formula & method & remark & electron barrier [eV] \\
\hline
amorphous Y0.9Al0.1O1.5 on InAs & ML-r²SCAN with hybrid band edges & a learned potential made the glass; this method failed a lab check & 3.24 \\
film of Si$_{0.9}$Nd$_{0.1}$O$_{1.95}$ on GaN & ML-r²SCAN with hybrid band edges & a learned potential made the glass; this method failed a lab check; 4f levels left out & 3.75 \\
film of In$_{0.6}$Si$_{0.4}$O$_{1.7}$ on GaN & ML-r²SCAN with hybrid band edges & a learned potential made the glass; this method failed a lab check & -0.14 \\
film of Sc$_{0.9}$Zn$_{0.1}$O$_{1.45}$ on Ge$_{7}$Sn & ML-r²SCAN with hybrid band edges & a learned potential made the glass; this method failed a lab check & 3.02 \\
film of Si$_{0.9}$Al$_{0.1}$N$_{1.3}$ on SiGe & ML-r²SCAN with hybrid band edges & a learned potential made the glass; this method failed a lab check & 1.92 \\
film of Al$_{0.5}$Ge$_{0.5}$O$_{1.5}$N$_{0.17}$ on GaAs & ML-r²SCAN with hybrid band edges & a learned potential made the glass; this method failed a lab check & 1.19 \\
film of Zn$_{0.6}$Al$_{0.4}$O$_{0.73}$N$_{0.31}$ on SiGe & ML-r²SCAN with hybrid band edges & a learned potential made the glass; this method failed a lab check & 0.32 \\
film of GaScO$_{3}$ on GaN & ML-r²SCAN with hybrid band edges & a learned potential made the glass; this method failed a lab check & 1.18 \\